Estimates from a network trained on simulations for materials that may not exist:

cubic caesium calcium hydride (space group Pm-3m) by ML-DFT-r2SCAN -> optical dielectric constant 3.18
orthorhombic Ba3AsN (space group Imma) by ML-r2SCAN and r2SCAN+rVV10 -> optical dielectric constant 8.4
orthorhombic Al2SiO5 (space group Pmmn) by ML-DFT-r2SCAN -> clamped-ion permittivity ε∞ computed with the r2SCAN functional 2.76
cubic Cs2AgBiF6 (space group Fm-3m) by ML-DFT-r2SCAN -> optical dielectric constant 2.81
cubic LiGaGe (space group F-43m) by ML-DFT-HSE06 -> optical dielectric constant 18.2
monoclinic BeGa2Se3 (space group P21/m) by ML-DFT-r2SCAN -> clamped-ion permittivity ε∞ computed with the r2SCAN functional 6.32
Lu6Th4O17 (space group P2/c) by ML-DFT-HSE06 -> optical dielectric constant 3.90
RbNb3O8 (space group P21/m) by ML-DFT-r2SCAN -> clamped-ion permittivity ε∞ computed with the r2SCAN functional 3.87
triclinic K6NaAg2Sb3 (space group P-1) by ML-DFT-r2SCAN -> clamped-ion permittivity ε∞ computed with the r2SCAN functional 6.36
trigonal GdAu3O6 (space group P-3m1) by ML-DFT-r2SCAN -> clamped-ion permittivity ε∞ computed with the r2SCAN functional 5.87
triclinic TlV2F12 (space group P-1) by ML-r2SCAN+rVV10 and HSE06 -> optical dielectric constant 2.78
AuSc3O6 (space group Pbca) by ML-DFT-r2SCAN -> optical dielectric constant 5.36
cubic silver(III) fluoride (space group Fm-3m) by ML-DFT-HSE06 -> optical dielectric constant 5.44
wurtz-stannite Ag2CdSiS4 by ML-DFT-r2SCAN -> clamped-ion permittivity ε∞ computed with the r2SCAN functional 5.78
monoclinic Sr2InPaS6 (space group P21/c) by ML-DFT-r2SCAN -> optical dielectric constant 6.28
triclinic Er2Au5F21 (space group P-1) by ML-DFT-HSE06 -> optical dielectric constant 2.54
trigonal PbCo(PO4)2 (space group P31m) by ML-r2SCAN+U and HSE06 -> optical dielectric constant 4.06
monoclinic Sr2Ti2Pt3O12 (space group C2) by ML-DFT-r2SCAN -> optical dielectric constant 5.22
orthorhombic InCaBr5 (space group Pnma) by ML-HSEsol -> optical dielectric constant 3.21
Rb2WCl6 (space group I4/mmm) by ML-DFT-HSE06 -> optical dielectric constant 3.04
trigonal Ba3Al2MoO8 (space group P-3m1) by ML-DFT-HSE06 -> optical dielectric constant 3.86
tetragonal ZnPdSeO6 (space group P-4) by ML-DFT-HSE06 -> optical dielectric constant 5.53
triclinic Na4PdP2S8 (space group P-1) by ML-DFT-r2SCAN -> optical dielectric constant 4.47
rhombohedral Ba3Gd4O9 (space group R3) by ML-DFT-HSE06 -> optical dielectric constant 3.78